Learned estimates of DFT results for possibly hypothetical materials (not simulated directly).

ML-hybrid DFT (HSE06) predicts that NaAlV2O7 (C2, #5) has an estimated smallest direct band-gap energy Eg,dir of 4.48 eV.

ML-r2SCAN and r2SCAN+rVV10 predicts that KPI3 (P-1, #2) has an electronic polarizability αe of 29.9 Å³ per formula unit.